Surrogate-model predictions (not calculations).

We ran ML-r²SCAN+U on Al2CoZrO6 [P21/c] and found that its estimated derivative of the smallest direct gap with respect to ln V is 1.9 eV. When In2MnF6 [P63mc] is calculated with ML-r²SCAN with spin–orbit coupling, the conduction band spin-splitting energy is 0 meV. When Ru₅Si₃(010) [Pbam] on a Ni₃P(110) [I-4] substrate is calculated with ML-r²SCAN+rVV10, the contact potential is -0.2 eV. When Ni8OsS8 [Fm-3m] is calculated with ML-r²SCAN, the bandwidth of spin-wave excitations is 156 meV.